Values estimated by a neural network for real and hypothetical materials (not calculations):

At the ML-r²SCAN+rVV10 level, amorphous Ta66Ti34 oxide (remark: a learned potential made the glass) shows a formation energy of -3.11 eV atom⁻¹.
At the ML-r²SCAN+rVV10 level, amorphous Hf60Te23Nb17 oxide (remark: a learned potential made the glass) shows a formation energy of -2.98 eV atom⁻¹.
According to ML-r²SCAN+rVV10, non-crystalline Sb₁₇Te₇₄Se₉ (remark: a learned potential made the glass) has a formation energy of 0.05 eV atom⁻¹.
At the ML-r²SCAN+rVV10 level, amorphous Al33Ge27Y23Zr17 oxide (remark: a learned potential made the glass) shows a formation energy of -3.02 eV atom⁻¹.
According to ML-r²SCAN+rVV10, non-crystalline P₂₆As₂₂S₃₅Te₁₇ (remark: a learned potential made the glass) has a formation energy of 0.00 eV atom⁻¹.
At the ML-r2SCAN level, a-Co₄₂B₂₉Nb₁₃Fe₁₆ (remark: a learned potential made the glass) shows a formation energy of -0.08 eV atom⁻¹.
At the ML-r2SCAN level, a-Fe₇₅P₁₄Co₁₁ (remark: a learned potential made the glass) shows a formation energy of -0.05 eV atom⁻¹.
According to ML-r2SCAN, non-crystalline W₃₂Ni₂₇P₃₅Si₆ (remark: a learned potential made the glass) has a formation energy of -0.17 eV atom⁻¹.